Estimates for ideal, clean interfaces

Fm-3m ZrB12(110) on Pm-3n W(100) by ML-r²SCAN+rVV10 => work of separation 5.22 J/m²
P-3m1 SiTe2(0001) on P42/nmc Nb4O5(100) by ML-r²SCAN+rVV10 => work of separation 2.39 J/m²